# Surrogate-model predictions (not simulated directly)

| formula | method | remark | mass per unit volume [g cm⁻³] |
|---|---|---|---|
| a-Co–Hf–Nb–Ge (52 at.% Co, 32 at.% Hf, 10 at.% Nb and 6 at.% Ge) | ML-r2SCAN | a learned potential made the glass | 11.4 |
| non-crystalline Ge–Se–S (36 at.% Ge, 23 at.% Se and 41 at.% S) | ML-r²SCAN+rVV10 | a learned potential made the glass | 3.4 |
| non-crystalline Bi0.68B0.15Zn0.1P0.07Ox | ML-r²SCAN+rVV10 | a learned potential made the glass | 7.5 |
| non-crystalline Hf-La-Zr-O-N (cation ratio Hf:La:Zr = 67:23:10, N/(N+O) = 0.28) | ML-r²SCAN+rVV10 | a learned potential made the glass | 8.4 |
| amorphous Ga40Sb16Se31Te13 | ML-r²SCAN+rVV10 | a learned potential made the glass | 5.3 |
| non-crystalline In0.62Zn0.27Al0.11Ox | ML-r²SCAN+rVV10 | a learned potential made the glass | 6.2 |
| a-Mo–Ni–Zn–W (70 at.% Mo, 17 at.% Ni, 7 at.% Zn and 6 at.% W) | ML-r2SCAN | a learned potential made the glass | 10.4 |
| non-crystalline Hf–Nb–Si–N (4 at.% Hf, 3 at.% Nb, 3 at.% Si and 90 at.% N) | ML-r2SCAN | a learned potential made the glass | 3.9 |
| non-crystalline Zn0.72In0.18W0.1Ox | ML-r²SCAN+rVV10 | a learned potential made the glass | 6.2 |
| non-crystalline titanium-selenium (10 at.% Ti and 90 at.% Se) | ML-r²SCAN+rVV10 | a learned potential made the glass | 4.2 |
| amorphous Se74Ca20La6 oxide | ML-r²SCAN+rVV10 | a learned potential made the glass | 4.1 |
| amorphous Zn65Ga24W11 oxide | ML-r²SCAN+rVV10 | a learned potential made the glass | 5.8 |
| amorphous Ge17In70Se13 | ML-r²SCAN+rVV10 | a learned potential made the glass | 6.3 |
| amorphous Si87Ca13 oxynitride with 64% N | ML-r²SCAN+rVV10 | a learned potential made the glass | 2.9 |
| non-crystalline Zr0.74Ta0.26Ox | ML-r²SCAN+rVV10 | a learned potential made the glass | 6.3 |
| amorphous As49Sn34Zn17 oxide | ML-r²SCAN+rVV10 | a learned potential made the glass | 5.2 |